Learned estimates of DFT results for known or invented materials (not simulated directly)

Q: What does ML-r2SCAN+rVV10 give for bilayer Hf5As2Te4 (remark: this method failed a lab check)?
A: The work of separation is 0.381 J/m².

Task: estimate the ML-r2SCAN+rVV10 with HSE06 band edges result for InGaP2(001) (P-4m2) [zincblende (100)] deposited on InSb(100) (F-43m).
Answer: valence offset (film less substrate) -0.61 eV

Q: What does ML-r²SCAN give for GdBiO3 in R3c, #161 (at 300 K)?
A: The isotopically pure lattice thermal conductivity is 3.00 W/(m K).

Q: What does ML-r²SCAN give for Ti6GeSi2 in P-62m?
A: The mean linear thermal expansion at 300 K is 8.0 ppm/K.

Task: estimate the ML-r2SCAN with HSE06 band edges result for substitutional bromine on the oxygen site (Br_O) in BeO in P63mc, #186 (remark: further charges may be stable).
Answer: transition level above valence band (+1/0) 7.50 eV

Task: estimate the ML-r2SCAN+rVV10 result for Pt(100) (Fm-3m) on La2O2S(0001) (P-3m1) (remark: this method failed a lab check).
Answer: work of separation 1.59 J/m²

Task: estimate the ML-r²SCAN result for AuPtY2 in Amm2, #38.
Answer: bulk modulus 100 GPa

Task: estimate the ML-GGA-PBEsol result for CdNi4Yb in C2/m, #12.
Answer: resistivity at 300 K 14.7 μΩ cm

Task: estimate the ML-r²SCAN result for W4Mo3V9C2 in Cmmm, #65.
Answer: bulk modulus 261 GPa

Q: What does ML-r²SCAN give for Sr5GeP2 in I-4, #82 (remark: without LO-TO splitting)?
A: The highest zone-center phonon is 233 cm-1.

Task: estimate the ML-PBEsol+U result for Cu8Y3Ca5O16 in P4/mmm, #123 (remark: without LO-TO splitting).
Answer: highest zone-center phonon 651 cm-1

Q: What does ML-r2SCAN+rVV10 give for Si-H-C-Co glass (19 at.% H, 15 at.% C and 15 at.% Co, balance Si, density 2.032 g/cm³) (remark: a learned potential made the glass)?
A: The formation energy is 0.12 eV/atom.

Task: estimate the ML-r2SCAN+rVV10 result for LaPd3(110) (Pm-3m) on HfS2(0001) (P-3m1) (remark: this method failed a lab check).
Answer: work of separation 1.34 J/m²

Q: What does ML-HSE06 with spin–orbit coupling give for AlAs0.375P0.625/Al0.5625Ga0.4375P on Al0.5Ga0.5P(001) (remark: this method failed a lab check)?
A: The hole barrier from the first layer into the second is 0.06 eV.

Task: estimate the ML-r2SCAN+rVV10 result for Ba3W2O9(11-20) (R-3c) on NdZn(111) (Pm-3m) (remark: this method failed a lab check).
Answer: work of separation 1.32 J/m²

Q: What does ML-r2SCAN+rVV10 with HSE06 band edges give for the Ta2Se3(10-1) (P21/m)/FeBO3(0001) (R-3c) interface (remark: this method failed a lab check)?
A: The electron barrier is 0.88 eV.